Estimated by a model fitted to DFT

P213 RuSi(100) on Fm-3m CaF2(111) | estimated r2SCAN+rVV10 | work of separation (WoS): 0.5 J m-2
I4/mmm Pa(110) on P-6m2 NbN(10-10) | estimated r2SCAN+rVV10 | work of separation (WoS): 4.3 J m-2